formula & symmetry & system & theory & remark & result \\
\hline
Y2Pt5Ga4 & Fmmm & - & ML-r2SCAN meta-GGA & - & reflectivity at 650 nm 56.0 % \\
Be2OS & Cm, no. 8 & - & ML-r2SCAN meta-GGA & - & magnitude of the piezoelectric charge constant under hydrostatic pressure 0.50 pC/N \\
In0.375Al0.4375Ga0.1875P/Al0.1875Ga0.8125As0.125P0.875 on GaAs(110) & - & - & ML-HSE06 with spin–orbit coupling & - & estimated energy gap of In0.375Al0.4375Ga0.1875P 2.20 eV \\
Er2Mo3S12 & Pbcn, no. 60 & - & ML-r2SCAN meta-GGA & 4f levels left out & estimated hydrostatic deformation potential of the lowest direct gap (dE/d ln V) 0.74 eV \\
copper tetraborate (100) surface & Cmcm, no. 63 & from the bulk band edges & ML-r2SCAN meta-GGA & - & conduction band minimum below the vacuum level 6.91 eV \\
Ta5Rh4La & P4/mmm, no. 123 & - & ML-r2SCAN meta-GGA & - & reflectivity at 550 nm 55.1 % \\
La6Zn2N & P21/c, no. 14 & - & ML-r2SCAN meta-GGA & - & volume-specific absorption cross-section σ_abs/V of a small sphere in H₂O (700–1350 nm) 4.74 μm²/μm³ \\
Rb2ScPuS4 & P2/m & - & ML-r2SCAN+rVV10 shifted to the HSE06 gap & - & refractive index in the long-wavelength limit 2.22 \\
ScTa7O19 & P-6c2 & - & ML-r2SCAN meta-GGA & - & hydrostatic bulk modulus 208 GPa \\
cubic Na2S (111) grown on monoclinic Ga2O3 (100) & - & - & ML-r2SCAN+rVV10 & - & interfacial dipole energy -1.36 eV \\
AlSb/Al0.625Ga0.375As0.8125P0.1875 on InP(110) & - & - & ML-HSE06 with spin–orbit coupling & - & estimated energy gap of Al0.625Ga0.375As0.8125P0.1875 1.39 eV \\
LuScO3 & Imma & (130) surface, from the bulk band edges & ML-r2SCAN meta-GGA & - & conduction band minimum below the vacuum level 1.44 eV \\
CsFe3Sb6O16 & P21/c, no. 14 & - & ML-r2SCAN+U & - & splitting between the top valence band and the next same-spin band 0.004 eV \\
La2Si3CuSn4 & P-4m2 & - & ML-r2SCAN meta-GGA & - & daylight transmittance of a 10 nm film 18.5 % \\
ZrTi3AgSe2O13 & C2/m & - & ML-r2SCAN+U & - & universal anisotropy index (5G_V/GR + KV/KR − 6) 2.41 \\
ZnCo2Ga5 & I4/mmm, no. 139 & - & ML-r2SCAN meta-GGA & - & spin polarization at the Fermi level -3 % \\